Source of all values: a machine-learned model estimating the named method's output, not calculations or measurements. Some random noise has been added.

Applied to substitutional As on the Si site at the interface that Si(111) forms with Nb$_{3}$Ga (remark: an idealized interface), ML-estimated r²SCAN gives the minimum segregation energy (interface minus semiconductor interior, at the most favourable site) as -0.4 eV.
Turning to the Mn interstitial at the interface of ZrVSi (relaxed from COD 9008332) on Si(110) (remark: an idealized interface), the ML-estimated r²SCAN minimum segregation energy (interface minus semiconductor interior, at the most favourable site) amounts to about -1.88 eV.
Checked the ML-estimated r²SCAN best-site segregation energy (interface minus semiconductor interior) for a single vanadium interstitial where TiSi$_{2}$ meets Ge(110) (remark: an idealized interface) and got about -2.71 eV.
For substitutional P at the Ir$_{2}$Si/Ge(110) interface (remark: an idealized interface), the ML-estimated r²SCAN bulk-to-interface transfer energy (dopant energy at the best interface site minus that in the semiconductor) is -1.5 eV.
The ML-estimated r²SCAN functional places the interfacial segregation energy for V$_{3}$Si on Ge(110) with one As atom in place of a host Ge atom at the interface (remark: an idealized interface) at -1.5 eV.
Going by ML-estimated r²SCAN, the segregation energy (final minus initial energy as the dopant leaves the semiconductor interior for the best interface site) for Mo at an interstitial site at the buried interface of Gd$_{3}$Si$_{5}$-covered Si(110) (remark: an idealized interface) should be about -2.7 eV.
Within the ML-estimated r²SCAN approximation, the segregation energy (final minus initial energy as the dopant leaves the semiconductor interior for the best interface site) for a single Mg atom replacing Si in the interfacial region of Li/SiGe(110) (remark: an idealized interface) takes the value about -1.9 eV.
For the Be_Si substitutional defect located at the Si(001)/Ag$_{3}$Sn boundary (remark: an idealized interface), we find the ML-estimated r²SCAN segregation energy (best interface site versus semiconductor bulk, negative values favour pile-up) to be -1.33 eV.
Estimated dopant segregation energy (positive if the dopant prefers the semiconductor interior to every interface site) for an interface between VPt (relaxed from COD 1538690) and SiGe(110) containing an extra O atom between lattice sites (remark: an idealized interface) (ML-estimated r²SCAN): about -0.9 eV.
If ML-estimated r²SCAN is used for an extra Zn atom between lattice sites at the interface between Ta and Si(001) (remark: an idealized interface), the resulting interface segregation energy (lowest-energy interface site minus semiconductor bulk site) is -2.4 eV.
The ML-estimated r²SCAN result for the segregation energy (dopant energy at the best interface site minus that inside the semiconductor) of the ErAu (relaxed from COD 1510124)/SiGe(110) interface with an interstitial Al atom (remark: an idealized interface) is about -4.0 eV.
Within the ML-estimated r²SCAN approximation, the dopant segregation energy for Ni at an interstitial site at the plane of contact between Sb (arsenic type) and Si(110) (remark: an idealized interface) takes the value -0.7 eV.
Note on the Sc_i defect at the interface that Ge(001) forms with Pt$_{2}$Ge (remark: an idealized interface): bulk-to-interface transfer energy (dopant energy at the best interface site minus that in the semiconductor) with ML-estimated r²SCAN is about -2.5 eV.
[ML-estimated r²SCAN] The bulk-to-interface transfer energy (dopant energy at the best interface site minus that in the semiconductor) for an interface between RhGa and SiGe(110) containing Bi at a site normally held by Si (remark: an idealized interface) is -1.22 eV.
